Predictions of a model fitted to DFT for materials that may not exist (not calculations)

## ZnAs2 (space group P21/c, monoclinic), substitutional nitrogen impurity at the arsenic site, optimal growth conditions for forming the defect
ML-r2SCAN with HSE06 band edges results
remark: further charges may be stable
formation energy with the Fermi level at midgap: 2.0 eV

## InSe monolayer supported on TiN (100)
ML-r2SCAN+rVV10 results
work of adhesion W_adh for rigid separation: 0.6 J/m2